These calculated values have been blurred a little, so none is exact

diamond cubic Si (Fd-3m), germanium on the silicon site beside a C_Si substitution
functional: approximate HSE06
binding energy with the Fermi level at the conduction band's bottom: -0.08 eV

β-Si3N4 (P63/m), vacant Si site beside a C atom occupying a Si site
functional: approximate HSE06
remark: the host may rearrange around C_Si–v_Si(-2); C_Si–v_Si can rearrange into a lower defect; v_Si can rearrange into a lower defect
defect-pair binding energy for C_Si(0) + v_Si(-2) → C_Si–v_Si(-2): 1.4 eV

diamond, N on the C sublattice as a nearest neighbour of the N-on-C substitution
functional: approximate HSE06
binding energy (Fermi level at mid-gap): 1.97 eV

germanium, S substituting for Ge with a vacancy on the Ge sublattice as its nearest neighbour
functional: approximate HSE06
binding energy (positive if they attract) (S_Ge(+2) + v_Ge(-1) → S_Ge–v_Ge(+1)): 2.27 eV

zinc-blende GaAs, C at a site normally held by As and substitutional Ga on the As site side by side
functional: approximate HSE06
complex binding energy, C_As(-1) + Ga_As(+1) → C_As–Ga_As(0): 0.63 eV

bixbyite Sc2O3, F on O's site next to interstitial H
functional: approximate HSE06
reaction energy gain for F_O(+1) + H_i(+1) → F_O–H_i(+2): -0.41 eV

wurtzite AlN (P63mc), yttrium atom occupying an aluminum site beside silicon substituting for aluminum
functional: approximate HSE06
neutral complex dissociation energy: 0.45 eV

HfZrO4 (Pc), O_i-O_i pair, an ordered alloy
functional: approximate HSE06
remark: O_i–O_i(-4) may not be converged
Fermi-level-dependent binding energy at mid-gap: 0.44 eV